Task: estimate the ML-r²SCAN+U result for PrP$_3$O$_9$·3H$_2$O (space group P$\bar{6}$).
Answer: volume 11 Å³/atom

Q: What does ML-r²SCAN+rVV10 shifted to the HSE06 gap give for Ca3La3AlTe9 (space group Cmc21)?
A: The n(589 nm) is 3.2.

Q: What does ML-r2SCAN give for La6Gd2In3Sb3O25 (space group Cmm2) (at 300 K)?
A: The lattice component of thermal conductivity (κ$_l$) is 2.4 W/m·K.

Task: estimate the ML-r²SCAN shifted to the HSE06 gap result for Tl$_3$PuF$_7$ (space group Cm).
Answer: 589 nm birefringence 0.04